NaMnVCl6 (sodium manganese vanadium chloride) in P-31c by ML-r²SCAN+U+rVV10 → K0 27.3 GPa
intermetallic WRhPd2 in Pmmn by ML-DFT-r2SCAN → K0 264 GPa
Mg6PdPb5 in P2/m by ML-DFT-r2SCAN → K0 48.3 GPa
P3 S26 Sc3 Si6 in P21/c by ML-r²SCAN+rVV10 → K0 19.4 GPa
intermetallic WNiPt in Ama2 by ML-DFT-r2SCAN → K0 298 GPa
CsV2OTe2 in P4/mmm by ML-DFT-r2SCAN → K0 42.3 GPa
ZrTl2Hg5Se12 (zirconium thallium mercury selenide) in C2/c by ML-r²SCAN+rVV10 → K0 28.4 GPa
Ga1 Hf1 P2 in P4/mmm by ML-DFT-r2SCAN → K0 116 GPa
B3 Ge5 La2 in Ibam by ML-DFT-r2SCAN → K0 103 GPa
BaFe2Ge2 (barium iron germanide) in I4/mmm by ML-DFT-r2SCAN → K0 56 GPa
Ge2 Ni1 O7 Ti1 in P1 by ML-DFT-r2SCAN → K0 164 GPa
Fe2ScMoTe6 (iron scandium molybdenum telluride) in R3 by ML-r²SCAN+U → K0 49.5 GPa